{"formula": "Fe(110) on top of rhombohedral perovskite-type LaAlO3(10−10)", "xc": "ML-r²SCAN+rVV10", "remark": "this method failed a lab check", "work of separation [J m⁻²]": 1.45}
{"formula": "intermetallic Ba5Bi2Pd5", "sg": "Pnma", "xc": "ML-r2SCAN meta-GGA", "plasma energy [eV]": 1.55}